Machine-learning estimates, not calculations

{"formula": "RhTe (10-10) [P63/mmc]/CaZrO3 (100) [Pnma] interface", "xc": "ML-estimated r2SCAN+rVV10", "remark": "this method failed a lab check: work of separation", "interfacial work of separation [J m⁻²]": 0.6}
{"formula": "Hf2Ge (112) [I4/mcm]/Co2Si (001) [Pnma] interface", "xc": "ML-estimated r2SCAN+rVV10", "interfacial work of separation [J m⁻²]": 4}
{"formula": "Pm-3m LaPd3(110) on R-3m PdCoO2(01-12)", "xc": "ML-estimated r2SCAN+rVV10", "interfacial work of separation [J m⁻²]": 2.6}
{"formula": "Pt2Ge3 (001) [Pnma]/TiAl3 (112) [I4/mmm] interface", "xc": "ML-estimated r2SCAN+rVV10", "interfacial work of separation [J m⁻²]": 2.5}
{"formula": "LuRh2 (100) [Fd-3m]/BN (100) [F-43m] interface", "xc": "ML-estimated r2SCAN+rVV10", "remark": "this method failed a lab check: work of separation", "interfacial work of separation [J m⁻²]": 3.6}
{"formula": "Pnma Ru2Si(010) on Im-3m Li(110)", "xc": "ML-estimated r2SCAN+rVV10", "interfacial work of separation [J m⁻²]": 2.4}
{"formula": "SrSn2As2 (0001) [R-3m]/YZn (100) [Pm-3m] interface", "xc": "ML-estimated r2SCAN+rVV10", "interfacial work of separation [J m⁻²]": 1.6}
{"formula": "Ibam SiSe2(010) on Fm-3m ThO2(110)", "xc": "ML-estimated r2SCAN+rVV10", "interfacial work of separation [J m⁻²]": 0.4}
{"formula": "Ru5Si3 (110) [Pbam]/ThNi2 (10-10) [P6/mmm] interface", "xc": "ML-estimated r2SCAN+rVV10", "interfacial work of separation [J m⁻²]": 4.9}
{"formula": "B6O (0001) [R-3m]/La2Pd2O5 (110) [P42/m] interface", "xc": "ML-estimated r2SCAN+rVV10", "interfacial work of separation [J m⁻²]": 2.7}
{"formula": "Pnma LaScO3(001) on Imma MgB7(010)", "xc": "ML-estimated r2SCAN+rVV10", "interfacial work of separation [J m⁻²]": 2.2}
{"formula": "AlSb (111)A [F-43m]/CuI (0001)B [P63mc] interface", "xc": "ML-estimated r2SCAN+rVV10", "interfacial work of separation [J m⁻²]": 1}
{"formula": "ScB2 (0001) [P6/mmm]/K2SiF6 (111) [Fm-3m] interface", "xc": "ML-estimated r2SCAN+rVV10", "remark": "this method failed a lab check: work of separation", "interfacial work of separation [J m⁻²]": 0.3}
{"formula": "P4/mmm BaNb4O6(001) on R-3m NiCl2(0001)", "xc": "ML-estimated r2SCAN+rVV10", "remark": "this method failed a lab check: work of separation", "interfacial work of separation [J m⁻²]": 0.6}
{"formula": "Fm-3m Au(111) on F-43m AgI(110)", "xc": "ML-estimated r2SCAN+rVV10", "remark": "this method failed a lab check: work of separation", "interfacial work of separation [J m⁻²]": 0.8}
{"formula": "Gd2BiO2 (001) [I4/mmm]/Cu2CdGeTe4 (103) [I-42m] interface", "xc": "ML-estimated r2SCAN+rVV10", "remark": "this method failed a lab check: work of separation", "interfacial work of separation [J m⁻²]": 2.2}
{"formula": "Ag (111) [Fm-3m]/Co (100) [Fm-3m] interface", "xc": "ML-estimated r2SCAN+rVV10", "interfacial work of separation [J m⁻²]": 2.9}
{"formula": "P63/mmc MgMoN2(10-10) on P4/nmm BiOCl(001)", "xc": "ML-estimated r2SCAN+rVV10", "interfacial work of separation [J m⁻²]": 0.7}
{"formula": "P63/mmc Be(10-10) on P63/mmc Tc(0001)", "xc": "ML-estimated r2SCAN+rVV10", "interfacial work of separation [J m⁻²]": 4.8}
{"formula": "NiB (010) [Cmcm]/Ni3P (110) [I-4] interface", "xc": "ML-estimated r2SCAN+rVV10", "interfacial work of separation [J m⁻²]": 3.8}
{"formula": "Im-3m V(100) on Ccce AuSn4(110)", "xc": "ML-estimated r2SCAN+rVV10", "interfacial work of separation [J m⁻²]": 3.1}
{"formula": "Pnma BaCl2(100) on F-43m CdTe(110)", "xc": "ML-estimated r2SCAN+rVV10", "interfacial work of separation [J m⁻²]": 0.4}
{"formula": "NiSb (10-10) [P63/mmc]/NaLuS2 (0001) [R-3m] interface", "xc": "ML-estimated r2SCAN+rVV10", "remark": "this method failed a lab check: work of separation", "interfacial work of separation [J m⁻²]": 0.4}
{"formula": "La (111) [Fm-3m]/Cu2MgSiS4 (010) [Pmn21] interface", "xc": "ML-estimated r2SCAN+rVV10", "remark": "this method failed a lab check: work of separation", "interfacial work of separation [J m⁻²]": 1.4}
{"formula": "Hf3Si2 (100) [P4/mbm]/Pt2Si (101) [I4/mmm] interface", "xc": "ML-estimated r2SCAN+rVV10", "interfacial work of separation [J m⁻²]": 3.8}
{"formula": "Os (10-10) [P63/mmc]/TaO2 (110) [P42/mnm] interface", "xc": "ML-estimated r2SCAN+rVV10", "interfacial work of separation [J m⁻²]": 2.5}
{"formula": "Tc (10-11) [P63/mmc]/Cs2S3 (110) [Cmc21] interface", "xc": "ML-estimated r2SCAN+rVV10", "remark": "this method failed a lab check: work of separation", "interfacial work of separation [J m⁻²]": 1.2}
{"formula": "Mg (0001)/MnP-type NiGe (111)", "xc": "ML-estimated r2SCAN+rVV10", "remark": "this method has passed no lab check, and failed one on pairs that react", "interfacial work of separation [J m⁻²]": 1.8}
{"formula": "Pa-3 ZnSe2(110) on Pn-3m Cu2O(110)", "xc": "ML-estimated r2SCAN+rVV10", "interfacial work of separation [J m⁻²]": 1.2}
{"formula": "LuMg (110) [Pm-3m]/MoGe2 (001) [Pnma] interface", "xc": "ML-estimated r2SCAN+rVV10", "interfacial work of separation [J m⁻²]": 3.2}
{"formula": "Nb5Te4 (100) [I4/m]/Zr2Se (110) [Pnnm] interface", "xc": "ML-estimated r2SCAN+rVV10", "interfacial work of separation [J m⁻²]": 1.1}
{"formula": "PtCoO2 (01-12) [R-3m]/LaCuOSe (100) [P4/nmm] interface", "xc": "ML-estimated r2SCAN+rVV10", "remark": "this method failed a lab check: work of separation", "interfacial work of separation [J m⁻²]": 0.9}